Estimates for ideal, clean interfaces

crystal  functional  remark  result
Pm-3m SrMg(100) on Pm-3m Fe4N(100)  estimated r2SCAN+rVV10  -  work of separation per unit area 2.51 J/m^2
orthorhombic GeS (100)/trigonal Tm$_{2}$O$_{2}$S (0001) interface  estimated r2SCAN+rVV10  -  work of separation per unit area 0.56 J/m^2
Sr(111) on MoO3(100) (molybdite structure)  estimated r2SCAN+rVV10  this method failed a lab check: a work of adhesion's change between two substrates  interface separation energy 4.33 J/m^2
Pm-3m ScAl3(110) on Pm-3m CoGa(110)  estimated r2SCAN+rVV10  -  work of separation per unit area 3.3 J/m^2
Fd-3m YRh2(110) on Pm-3m AuZn(110)  estimated r2SCAN+rVV10  -  work of separation per unit area 3.24 J/m^2
tetragonal Nb$_{3}$B$_{2}$ (110)/trigonal Sc$_{2}$C (0001) interface  estimated r2SCAN+rVV10  -  work of separation per unit area 3.76 J/m^2
cubic YB$_{6}$ (110)/tetragonal BaTiO$_{3}$ (100) interface  estimated r2SCAN+rVV10  this method failed a lab check: work of separation  work of separation per unit area 2.18 J/m^2
CsCl-type PrMg (110)/tetragonal Ta$_{2}$B (001) interface  estimated r2SCAN+rVV10  -  work of separation per unit area 2.89 J/m^2
Pm-3m PrHg(100) on C2/m Pt3Si(110)  estimated r2SCAN+rVV10  -  work of separation per unit area 3.58 J/m^2
tetragonal TaO$_{2}$ (100)/cubic Ar (111) interface  estimated r2SCAN+rVV10  this method failed a lab check: work of separation  work of separation per unit area 0.16 J/m^2
cubic LaP (100)/antifluorite Na$_{2}$Te (110) interface  estimated r2SCAN+rVV10  -  work of separation per unit area 0.47 J/m^2
hexagonal TaB$_{2}$ (0001)/tetragonal V$_{3}$B$_{2}$ (110) interface  estimated r2SCAN+rVV10  -  work of separation per unit area 6.34 J/m^2
cubic LaCd (110)/tetragonal Ba$_{2}$PbO$_{4}$ (110) interface  estimated r2SCAN+rVV10  this method failed a lab check: work of separation  work of separation per unit area 3.36 J/m^2
tetragonal Ta$_{2}$Ni (110)/rhombohedral CaPdF$_{6}$ (11$\bar{2}$0) interface  estimated r2SCAN+rVV10  this method failed a lab check: work of separation  work of separation per unit area 5.5 J/m^2
B2 SmRh (100)/cubic NaCl (100) interface  estimated r2SCAN+rVV10  this method failed a lab check: work of separation  work of separation per unit area 0.62 J/m^2
Pm-3m YbPd(110) on F-43m SiC(110)  estimated r2SCAN+rVV10  this method failed a lab check: work of separation  work of separation per unit area 2.48 J/m^2